Formula  Method  Remark  Mean cationic coordination number ⟨CN⟩
60.1ZrO$_{2}$·23.8Al$_{2}$O$_{3}$·16.1Ta$_{2}$O$_{5}$ glass  ML-r2SCAN+rVV10  a learned potential made the glass  5.7
58.7In$_{2}$O$_{3}$·20.6ZnO·20.6WO$_{3}$ glass  ML-r2SCAN+rVV10  a learned potential made the glass  5.5
63.9BaO·18.3In$_{2}$O$_{3}$·17.8SiO$_{2}$ glass  ML-r2SCAN+rVV10  a learned potential made the glass  5.7
amorphous Zr49Hf24La20Si7 oxide  ML-r2SCAN+rVV10  a learned potential made the glass  6.4
amorphous Ba38Sn31Mg31 oxide  ML-r2SCAN+rVV10  a learned potential made the glass  5.6
amorphous Ir62La22Mo16 oxide  ML-r2SCAN+rVV10  a learned potential made the glass  5.5
Si$_{0.82}$Ba$_{0.09}$Al$_{0.06}$La$_{0.03}$O$_{0.21}$N$_{1.103}$ glass  ML-r2SCAN+rVV10  a learned potential made the glass  4.4
amorphous Fe65La28Ba7 oxide  ML-r2SCAN+rVV10  a learned potential made the glass  5.6
Te$_{0.84}$Zr$_{0.12}$Si$_{0.04}$O$_{1.405}$N$_{0.396}$ glass  ML-r2SCAN+rVV10  a learned potential made the glass  4.4
40.8TiO$_{2}$·19.1Ta$_{2}$O$_{5}$·31.8ZrO$_{2}$·8.3Bi$_{2}$O$_{3}$ glass  ML-r2SCAN+rVV10  a learned potential made the glass  5.9
amorphous Hf35Ta30Nb21Ti14 oxide  ML-r2SCAN+rVV10  a learned potential made the glass  5.9
amorphous Si76B17Pt7 oxide  ML-r2SCAN+rVV10  a learned potential made the glass  3.8